{"formula": "Ga₂ZnTeS₃", "sg": "P1", "xc": "ML-DFT (r2SCAN)", "largest shear thickness coupling k2 [%]": 0.8}